Surrogate-model predictions for known or invented materials

We ran ML-r2SCAN meta-GGA on Zr₂FeAg (101) (#123) and found that its WF is 3.58 eV.